Output of a DFT surrogate for real and hypothetical materials:

ML-r2SCAN+rVV10 with HSE06 band edges predicts that TiN(001) on HfGeO4(001) (scheelite structure) has an electron barrier of 1.32 eV.
ML-r2SCAN+rVV10 with HSE06 band edges predicts that Cr(110) in contact with spinel-type MgGa2O4(001) has an electron barrier of 1.02 eV.
ML-r2SCAN+rVV10 with HSE06 band edges predicts that Bi(0001) in contact with K-terminated cubic perovskite-type KMgF3(001) has an electron barrier of 5.53 eV.
ML-r2SCAN+rVV10 with HSE06 band edges gives Rh(111) in contact with Hf-terminated orthorhombic perovskite-type SrHfO3(010) an electron barrier of 2.93 eV.
ML-r2SCAN+rVV10 with HSE06 band edges predicts that Ir(111) in contact with wurtzite-type AlN(10−10) has an electron barrier of 3.46 eV.
ML-r2SCAN+rVV10 with HSE06 band edges gives Co(0001) on MgCO3(10−14) (calcite structure) an electron barrier of 2.74 eV.
ML-r2SCAN+rVV10 with HSE06 band edges gives CuPd(110) in contact with HfO2(100) (polar orthorhombic hafnia type) an electron barrier of 2.21 eV.
ML-r2SCAN+rVV10 with HSE06 band edges gives Na(110) in contact with orthorhombic perovskite-type YAlO3(001) an electron barrier of 2.56 eV.
ML-r2SCAN+rVV10 with HSE06 band edges predicts that Na(110) in contact with bixbyite-type Y2O3(110) has an electron barrier of 1.39 eV.
ML-r2SCAN+rVV10 with HSE06 band edges gives CuAu(101) in contact with Si3N4(10−10) (β-silicon nitride type) an electron barrier of 3.92 eV.
ML-r2SCAN+rVV10 with HSE06 band edges gives Sn(100) in contact with β-NaFeO2-type MgSiN2(100) an electron barrier of 3.16 eV.
ML-r2SCAN+rVV10 with HSE06 band edges gives CuPd(110) in contact with rutile-type MgF2(100) an electron barrier of 2.96 eV.